Learned estimates of DFT results for real and hypothetical materials.

Crystal	Space group	Theory	Remark	Result
cubic ZnSe<sub>2</sub>(100)/cubic PbSe(100) interface	-	ML-r2SCAN+rVV10	this method failed a lab check	work of separation 0.44 J m-2
Mn<sub>2</sub>FeSiSn<sub>4</sub>Pd<sub>23</sub>	No. 119	ML-r2SCAN	-	modulus of rigidity 55 GPa
β-Al1.5In0.5O3/β-Al0.5In0.5GaO3 on β-Al0.75Ga1.25O3(−201)	-	an ML model of a dielectric-dependent hybrid+SOC	this method failed a lab check	hole barrier from the first layer into the second layer -0.46 eV
crystalline Bi3HfC4 on amorphous HfO2 with 7 O/nm² between them	-	ML-r2SCAN	a learned potential made the glass	unrelaxed W<sub>sep</sub> 2.62 J m-2